A fitted model's guesses (not simulated directly).

NiIn3V4O16 (P-1) | ML-r²SCAN+U | effective mass (holes): 5.2 m₀
MoPdO$_3$F$_2$ (Cmcm, no. 63) | ML-r²SCAN+U | effective mass (holes): 2.01 m₀
K<sub>2</sub>ZnGeTe<sub>4</sub> (I-42m) | ML-r²SCAN+rVV10 | effective mass (holes): 0.71 m₀
O$_{17}$Li$_{10}$F$_4$N$_2$ (P$\bar{1}$, no. 2) | ML-r²SCAN+rVV10 | effective mass (holes): 15.4 m₀
WGaF6 (R-3m) | ML-r²SCAN+U | effective mass (holes): 12.6 m₀
RuTeS (P2$_1$/c, no. 14) | ML-DFT-r2SCAN | effective mass (holes): 0.76 m₀
CdK$_2$RbF$_5$ (Immm, no. 71) | ML-DFT-r2SCAN | effective mass (holes): 2.29 m₀
ZnMn$_4$CaO$_8$ (Pbcn, no. 60) | ML-r²SCAN+U | effective mass (holes): 4.2 m₀